Surrogate-model predictions

At the ML-r²SCAN+rVV10 level, Na(110) on PbF2(110) (fluorite structure) (remark: this method failed a lab check: a work of adhesion's change between two substrates) shows a work of separation of 0.6 J m-2. According to ML-r²SCAN+rVV10, Na2HgO2 (001) (I4/mmm) on SiC2N4 (100) (Pn-3m) has a work of separation of 0.34 J m-2. According to ML-r²SCAN+rVV10, Ru(0001) on Sr-ended SrVO3(001) (cubic perovskite structure) (remark: this method has passed no lab check, and failed one on pairs that react) has a work of separation of 1.27 J m-2. At the ML-r²SCAN+rVV10 level, V3Si (100) (Pm-3n) on Nb3Se4 (10-10) (P6_3/m) shows a work of separation of 2.2 J m-2. According to ML-r²SCAN+rVV10, Pd (110) (Fm-3m) on ZnGeAs2 (100) (I-42d) (remark: this method failed a lab check: work of separation) has a work of separation of 2.95 J m-2. At the ML-r²SCAN+rVV10 level, Pm-3m LuPd(111) on Fm-3m Na2Se(111) (remark: this method failed a lab check: work of separation) shows a work of separation of 1.14 J m-2. According to ML-r²SCAN+rVV10, W (111) (Im-3m) on Cr2O3 (0001) (R-3c) (remark: this method failed a lab check: work of separation) has a work of separation of 3.26 J m-2. According to ML-r²SCAN+rVV10, TaO2 (100) (P4_2/mnm) on PbS (111) (Fm-3m) (remark: this method failed a lab check: work of separation) has a work of separation of 0.4 J m-2. At the ML-r²SCAN+rVV10 level, ZrSi (010) (Cmcm) on GaP (100) (F-43m) (remark: this method failed a lab check: work of separation) shows a work of separation of 1.93 J m-2. At the ML-r²SCAN+rVV10 level, GaSe (0001) (P6_3/mmc) on Bi2O2S (110) (Pnnm) shows a work of separation of 0.26 J m-2. At the ML-r²SCAN+rVV10 level, Fm-3m TaC(100) on Pm-3m ZrRu(100) shows a work of separation of 5.1 J m-2. According to ML-r²SCAN+rVV10, CdF2 (110) (fluorite type) with a Co (0001) overlayer (remark: this method failed a lab check: a work of adhesion's change between two substrates) has a work of separation of 1.14 J m-2. According to ML-r²SCAN+rVV10, Hf3AlN (001) (Cmcm) on CuSe2 (010) (Pnnm) has a work of separation of 3.04 J m-2. According to ML-r²SCAN+rVV10, GdSb (100) (Fm-3m) on HfSiO4 (101) (I4_1/amd) (remark: this method failed a lab check: work of separation) has a work of separation of 1.51 J m-2. According to ML-r²SCAN+rVV10, ZrTe (10-10) (P-6m2) on FeP2 (101) (Pnnm) (remark: this method failed a lab check: work of separation) has a work of separation of 1.62 J m-2. According to ML-r²SCAN+rVV10, MnAs (10-10) (P6_3/mmc) on Pd4Se (110) (P-42_1c) has a work of separation of 2.54 J m-2. According to ML-r²SCAN+rVV10, ScAl3 (100) (Pm-3m) on Ta2Ni (101) (I4/mcm) has a work of separation of 4.24 J m-2. At the ML-r²SCAN+rVV10 level, Pnma FeB(001) on F-43m ZnTe(110) (remark: this method failed a lab check: work of separation) shows a work of separation of 1.16 J m-2. At the ML-r²SCAN+rVV10 level, BaSnO3 (110) (Pm-3m) on Co3O4 (100) (Fd-3m) shows a work of separation of 1.8 J m-2. At the ML-r²SCAN+rVV10 level, P6/mmm TaB2(10-11) on Pm-3m VTc(111) shows a work of separation of 3.94 J m-2. According to ML-r²SCAN+rVV10, Al (110) (Fm-3m) on Sn (100) (I4_1/amd) has a work of separation of 1.24 J m-2. At the ML-r²SCAN+rVV10 level, BaO (100) (Fm-3m) on WSe2 (0001) (P6_3/mmc) shows a work of separation of 0.42 J m-2. According to ML-r²SCAN+rVV10, Cmc21 MoP2(010) on P42/mnm ZnF2(110) (remark: this method failed a lab check: work of separation) has a work of separation of 0.34 J m-2. At the ML-r²SCAN+rVV10 level, Cmce Ga(001) on P21/m In6S7(001) (remark: this method failed a lab check: work of separation) shows a work of separation of 0.77 J m-2. At the ML-r²SCAN+rVV10 level, LaRu2 (100) (Fd-3m) on Pd7Se4 (100) (P2_12_12) shows a work of separation of 3.31 J m-2. According to ML-r²SCAN+rVV10, Pm-3m YMg(111) on P63/mmc V2AlC(0001) has a work of separation of 2.71 J m-2. At the ML-r²SCAN+rVV10 level, Pm-3m AuZn(111) on P63/mcm Ta5N6(0001) shows a work of separation of 2.43 J m-2. According to ML-r²SCAN+rVV10, PbWO4 (001) (scheelite type) with an In (101) overlayer (remark: this method failed a lab check: a work of adhesion's change between two substrates) has a work of separation of 0.46 J m-2. At the ML-r²SCAN+rVV10 level, Pb (110) (Fm-3m) on BaZnF4 (010) (Cmc2_1) (remark: this method failed a lab check: work of separation) shows a work of separation of 0.27 J m-2. According to ML-r²SCAN+rVV10, SnF3 (110) (Fm-3m) on CuInTe2 (110) (I-42d) has a work of separation of 0.42 J m-2. According to ML-r²SCAN+rVV10, Fm-3m Pb(100) on P21/c Pd7Se2(001) has a work of separation of 1.91 J m-2. According to ML-r²SCAN+rVV10, Fm-3m Al(100) on Pna21 CdP2(100) (remark: this method failed a lab check: work of separation) has a work of separation of 0.86 J m-2.